Neural-network predictions

We ran ML-r2SCAN+rVV10 on FrRb$_{3}$Br$_{2}$Cl$_{2}$(11-20) (space group #166) and found that its IP is 5.72 eV.
We ran ML-r2SCAN+rVV10 on rock-salt CdO (100) grown on hexagonal ZnO (0001)B, coincidence cell 2 (remark: this method failed a lab check) and found that its W$_{sep}$ is 1.52 J/m2.
We ran ML-r2SCAN on Ti$_{2}$ReOsC$_{3}$ (space group #156) and found that its plasma energy is 3.49 eV.
When SrYAgSe$_{3}$ (space group #12) is calculated with ML-r2SCAN+rVV10, the hole eff. mass is 0.55 m_0.
When Si on P's site in IrP3 (space group Im-3) (in the growth that favours it most) is calculated with ML-r2SCAN with HSE06 band edges (remark: further charges may be stable), the formation energy (E$_{F}$ = E$_{g}$/2) is -0.43 eV.
We ran ML-r2SCAN on Bi31RuO32Se16 (space group P4mm) (remark: without LO-TO splitting) and found that its ω$_{max}$(Γ) is 564 cm⁻¹.
We ran ML-r2SCAN on Hf$_{2}$Zr$_{3}$TaAg$_{3}$ (space group #119) and found that its plasma energy is 3.24 eV.
When LiNb$_{2}$O$_{4}$ (space group #57) is calculated with ML-r2SCAN, the estimated band gap E$_{g}$ is 0.00 eV.
We ran ML-r2SCAN on BaNi2AsN (space group Pmm2) and found that its intrinsic resistivity at 300 K is 39.8 μΩ-cm.
When S replacing As in BaThAs$_{2}$ (space group #166) (optimal growth conditions for forming the defect) is calculated with ML-r2SCAN+rVV10 with HSE06 band edges (remark: further charges may be stable), the formation energy (E$_{F}$ = E$_{g}$/2) is -0.49 eV.
We ran ML-r2SCAN+U on Li$_{6}$PtBr$_{8}$ (space group #225) and found that its enthalpy of formation is -1.42 eV atom⁻¹.
We ran ML-r2SCAN on Fe$_{13}$Ir$_{3}$(1 1 0) (space group #123) and found that its specific surface energy is 2.62 J/m2.
When Pt (110)/monolayer arsenene is calculated with ML-r2SCAN+rVV10, the unrelaxed work of adhesion is 2.74 J/m2.
We ran ML-r2SCAN+rVV10 on Ba$_{2}$Mg$_{2}$Sn$_{5}$Pb$_{2}$Se$_{12}$ (space group #82) and found that its hole eff. mass is 0.60 m_0.
When Tl$_{2}$RePtCl$_{3}$O$_{5}$(1 0 3) (space group #119) (from the bulk band edges) is calculated with ML-r2SCAN+rVV10, the IP is 6.63 eV.
When bilayer HfBr is calculated with ML-r2SCAN+rVV10 (remark: this method failed a lab check), the work of separation W$_{sep}$ is 0.288 J/m2.
We ran ML-r2SCAN+U on Sc$_{3}$In(AsO$_{4}$)$_{4}$ (space group #115) (remark: without LO-TO splitting) and found that its ω$_{max}$(Γ) is 908 cm⁻¹.
When amorphous zirconium lanthanum aluminum oxynitride (La/(Zr+La+Al) = 0.26, Al/(Zr+La+Al) = 0.1, N/(N+O) = 0.41) is calculated with ML-r2SCAN+rVV10 (remark: a learned potential made the glass), the elastic modulus (E) is 119 GPa.
When Co$_{4}$Ni$_{3}$(02-21) (space group #166) is calculated with ML-r2SCAN+rVV10, the vacuum work function is 4.85 eV.
We ran ML-r2SCAN+rVV10 with HSE06 band edges on rhombohedral RhF$_{3}$ (01-12) covered by orthorhombic YAlO$_{3}$ (001) and found that its VBM of YAlO$_{3}$ relative to RhF$_{3}$ is -0.19 eV.
When amorphous Si$_{0.54}$Y$_{0.39}$Al$_{0.07}$O$_{1.77}$ is calculated with ML-r2SCAN (remark: a learned potential made the glass), the energy of formation is -3.29 eV atom⁻¹.
When β-lithium aluminate(0 1 0) is calculated with ML-r2SCAN, the IP is 6.36 eV.
We ran ML-r2SCAN+rVV10 on bilayer CuSe (remark: this method failed a lab check) and found that its work of separation W$_{sep}$ is 0.374 J/m2.
When Ti$_{3}$Cu$_{3}$N (space group #163) is calculated with ML-r2SCAN+D4, the estimated band gap E$_{g}$ is 0.00 eV.
When Sr$_{3}$Zr$_{2}$O$_{7}$ (space group #44) is calculated with ML-r2SCAN, the high-frequency dielectric constant ε$_{∞}$ is 3.96.
We ran ML-HSE06 on CaAl$_{2}$GeO$_{6}$ (space group #2) and found that its estimated band gap E$_{g}$ is 5.77 eV.
When Zr$_{2}$Ti$_{2}$Co$_{2}$Al$_{5}$ (space group #10) is calculated with ML-r2SCAN, the G-modulus is 77 GPa.
When CuCaGeS$_{4}$(0 0 1) (space group #74) is calculated with an ML model of the study of adsorption in HSE06+D4 (starting from r2SCAN's structures), the ΔE$_{ads}$(OH) at the HSE06-D4 level is 0.66 eV.
When V7Ag3W2O21 (space group C2) is calculated with ML-HSE06, the estimated band gap E$_{g}$ is 2.13 eV.
We ran ML-r2SCAN+rVV10 on monoclinic As$_{2}$Te$_{3}$ (001) grown on orthorhombic KNbO$_{3}$ (010) (remark: this method failed a lab check) and found that its W$_{sep}$ is 0.33 J/m2.
We ran ML-r2SCAN with HSE06 band edges on Cl on O's site in BiSc(BO3)2 (space group R-3) (in the growth that favours it most) (remark: further charges may be stable) and found that its formation energy (E$_{F}$ = E$_{g}$/2) is 2.62 eV.
We ran ML-r2SCAN+rVV10 on RbHoHgTe$_{3}$ (space group #63) and found that its κ$_{L}$ (avg., isotopically pure, 300 K, r2SCAN-BTE) is 0.74 W/(m K).